These calculated values have been blurred a little, so none is exact

{"formula": "monoclinic HfO2", "case": "Si atom occupying a Hf site beside Mg substituting for Hf", "xc": "approximate HSE06", "remark": "some electrons of Mg_Hf–Si_Hf(-3) may be the host's own; some electrons of Mg_Hf–Si_Hf(-4) may be the host's own; Mg_Hf–Si_Hf(-4) may not be converged", "-3/-4 ionization level above the VBM [eV]": 5.71}
{"formula": "sapphire (Al2O3)", "case": "substitutional Si on the Al sublattice", "xc": "approximate HSE06", "remark": "some electrons of Si_Al(-2) may be the host's own; some electrons of Si_Al(-3) may be the host's own", "transition level above valence band (-2/-3) [eV]": 7.47}
{"formula": "hexagonal GaN", "case": "nearest-neighbour pair of one Be atom in place of a host Ga atom and one F atom in place of a host N atom", "xc": "approximate HSE06", "Fermi-level-dependent binding energy at the valence band's top [eV]": 1.62}